Predictions of a model fitted to DFT for known or invented materials (not first-principles results):

## Ba3Zr4C14 (Immm)
ML-r2SCAN results
ΔHf: -0.30 eV per atom

## ordered Cs0.5K0.5ScPbCl6 (Cmm2)
ML-r²SCAN+rVV10 results
ΔHf: -2.11 eV per atom

## Ba8O7 (R-3m)
ML-r2SCAN results
ΔHf: -2.56 eV per atom

## Hf11Fe25Ge12 (P4/mmm)
ML-r2SCAN results
ΔHf: -0.22 eV per atom

## Pr2RhAu (P21/m)
ML-r2SCAN results
ΔHf: -0.80 eV per atom

## Bi3GaSe6 (Cmc21)
ML-r²SCAN+rVV10 results
ΔHf: -0.44 eV per atom

## MnPd4Ag (Pmmm)
ML-r2SCAN results
ΔHf: -0.23 eV per atom

## Ba4Si12IrRh3 (I4mm)
ML-r2SCAN results
ΔHf: -0.56 eV per atom